Output of a DFT surrogate:

crystal, space group, system, functional, remark, result
Cd2 In1 Rb1 S4, #121, -, "ML-r2SCAN, averaged at 300 K, over all directions", -, average effective mass of holes 1.10 m0
Cu3 P8 Ta4, #5, -, ML-DFT (r2SCAN), -, intraband plasma frequency 2.74 eV
single-layer ZrS3/VTe2, -, -, ML-r2SCAN+rVV10, -, unrelaxed W_sep 0.30 J m-2
Ac1 Cr1 O3, #221, -, ML-r2SCAN+U, -, estimated E_gap 2.97 eV
amorphous Si84Al16 oxynitride with 30% N, -, -, ML-DFT (r2SCAN), a learned potential made the glass, estimated energy gap including band tails 3.89 eV
ordered CaCd0.75Zn0.25Zr2O6, #2, (001) slab, ML-DFT (r2SCAN), -, surface energy σ 0.90 J m-2
Al2 Ni1 Y1, #63, "Y and Al on each other's sites, charge: 0", ML-DFT (r2SCAN), -, formation energy of a close antisite pair 2.84 eV
Cs2 F15 Fe3 Zn2, #106, -, ML-r2SCAN+U and HSE06, -, low-frequency dielectric constant 8.1
ordered Nb0.25Ta0.75, #166, (01-18) slab, ML-DFT (r2SCAN), -, WF 4.53 eV
Ba3 Nb2 O14 S1, #15, (10-1) slab, ML-DFT (r2SCAN), -, surface energy σ 0.47 J m-2
Ag1 Ca2 Zn1, #123, -, ML-r2SCAN+rVV10, -, ΔEf -0.25 eV per atom
O18 Sc7 Ti5, #1, -, "ML-r2SCAN+U+rVV10, with HSE06's ε∞", -, low-frequency dielectric constant 17.8
monoclinic MgWO4(110) with a cubic MgIn2S4(100) overlayer, -, -, ML-r2SCAN+rVV10, this method failed a lab check, work of separation (WoS) 0.65 J m-2
Ag2 La3 Sn1, #65, "migration of the La vacancy, path: the easiest", ML-r2SCAN on a learned potential's paths, -, migration energy barrier 0.50 eV
Ba2 Hf1 V1 Zn5, #129, -, ML-DFT (r2SCAN), -, shear modulus of elasticity 21.7 GPa
Ca2 Ni1 Pd3 Sb4, #115, -, ML-DFT (r2SCAN), -, estimated E_gap 0.00 eV